* Ga₂O₃(101̄1) (R3̄c) on a RbLaS₂(101̄4) (R3̄m) substrate, coincidence cell 2: ML-r2SCAN+rVV10 with HSE06 band edges barrier height for holes going from Ga₂O₃ to RbLaS₂ -2.12 eV
* AlInP₂(100) (P4̄m2) [zincblende (110)] on a GdGaO₃(100) (Pnma) substrate: ML-r2SCAN+rVV10 with HSE06 band edges (remark: 4f levels left out) barrier height for holes going from AlInP₂ to GdGaO₃ 3.13 eV
* Fd-3m ZnAl2S4(110) on P63/mmc MoTe2(0001): ML-r2SCAN+rVV10 with HSE06 band edges barrier height for holes going from ZnAl₂S₄ to MoTe₂ -2.01 eV
* LaCuOSe(101) (P4/nmm) on a La₂O₂S(0001) (P3̄m1) substrate: ML-r2SCAN+rVV10 with HSE06 band edges barrier height for holes going from LaCuOSe to La₂O₂S 1.61 eV
* Fm-3m NaCl(110) on R-3 MgPdF6(01-12): ML-r2SCAN+rVV10 with HSE06 band edges barrier height for holes going from NaCl to MgPdF₆ 2.40 eV
* AlP(100) (F4̄3m) on a CaSnF₆(112̄0) (R3̄) substrate: ML-r2SCAN+rVV10 with HSE06 band edges barrier height for holes going from AlP to CaSnF₆ 5.73 eV
* GeTe(110) (Fm3̄m) on a HfS₂(0001) (P3̄m1) substrate: ML-r2SCAN+rVV10 with HSE06 band edges barrier height for holes going from GeTe to HfS₂ 1.77 eV
* La₂Zr₂O₇(110) (Fd3̄m) on a Hg₃BiN(110) (Pm3̄m) substrate: ML-r2SCAN+rVV10 with HSE06 band edges barrier height for holes going from La₂Zr₂O₇ to Hg₃BiN -2.72 eV
* P-31m BaSb2O6(10-12) on Fm-3m LiH(100): ML-r2SCAN+rVV10 with HSE06 band edges barrier height for holes going from BaSb₂O₆ to LiH -2.54 eV
* InSb(110) (F4̄3m) on a MgSiSb₂(101) (I4̄2d) substrate: ML-r2SCAN+rVV10 with HSE06 band edges barrier height for holes going from InSb to MgSiSb₂ 0.22 eV
* SiO₂(001) (P4₁2₁2) on an YAlO₃(100) (Pnma) substrate: ML-r2SCAN+rVV10 with HSE06 band edges barrier height for holes going from SiO₂ to YAlO₃ -1.09 eV
* BN(0001) (P6₃/mmc) on a La₂GeI₂(0001) (R3̄m) substrate, coincidence cell 2: ML-r2SCAN+rVV10 with HSE06 band edges barrier height for holes going from BN to La₂GeI₂ -1.62 eV
* RbLuS₂(0001) (R3̄m) on a Ta₃N₅(110) (Cmcm) substrate: ML-r2SCAN+rVV10 with HSE06 band edges barrier height for holes going from RbLuS₂ to Ta₃N₅ 2.02 eV
* Ge₄As₂Te₇(0001) (R3̄m) on a RbHoSe₂(0001) (R3̄m) substrate: ML-r2SCAN+rVV10 with HSE06 band edges (remark: 4f levels left out) barrier height for holes going from Ge₄As₂Te₇ to RbHoSe₂ -0.15 eV
* Cs₂O(101̄4) (R3̄m) on a MoSe₂(0001) (P6₃/mmc) substrate: ML-r2SCAN+rVV10 with HSE06 band edges barrier height for holes going from Cs₂O to MoSe₂ 0.64 eV
* P63/mmc MoSe2(0001) on Fm-3m ZrO2(111): ML-r2SCAN+rVV10 with HSE06 band edges barrier height for holes going from MoSe₂ to ZrO₂ 2.47 eV
* Na₂Te(110) (Fm3̄m) on a ZnO(112̄0) (P6₃mc) substrate, coincidence cell 2: ML-r2SCAN+rVV10 with HSE06 band edges barrier height for holes going from Na₂Te to ZnO 1.31 eV
* Cu₂HgGeS₄(110) (I4̄2m) on a Pb₃O₄(100) (Pbam) substrate: ML-r2SCAN+rVV10 with HSE06 band edges barrier height for holes going from Cu₂HgGeS₄ to Pb₃O₄ 0.89 eV
* Ca₂SnO₄(101) (Pbam) on a CuGaSe₂(110) (I4̄2d) substrate: ML-r2SCAN+rVV10 with HSE06 band edges barrier height for holes going from Ca₂SnO₄ to CuGaSe₂ -2.44 eV
* MgMoN₂(101̄2) (P6₃/mmc) on a CaPtO₃(110) (Cmcm) substrate: ML-r2SCAN+rVV10 with HSE06 band edges barrier height for holes going from MgMoN₂ to CaPtO₃ 1.24 eV
* Fm-3m SnF3(111) on I4/m RbAgO(101), fit 3: ML-r2SCAN+rVV10 with HSE06 band edges barrier height for holes going from SnF₃ to RbAgO -1.58 eV
* P-31m BaSb2O6(10-11) on I41/a CaMoO4(001): ML-r2SCAN+rVV10 with HSE06 band edges barrier height for holes going from BaSb₂O₆ to CaMoO₄ 0.04 eV
* Si₃Ge(110) (P4̄m2) [diamond structure (100)] on a CaF₂(110) (Fm3̄m) substrate: ML-r2SCAN+rVV10 with HSE06 band edges barrier height for holes going from Si₃Ge to CaF₂ 6.36 eV
* BAs(111)B (F4̄3m) on an YCuO₂(112̄0) (P6₃/mmc) substrate: ML-r2SCAN+rVV10 with HSE06 band edges barrier height for holes going from BAs to YCuO₂ 2.16 eV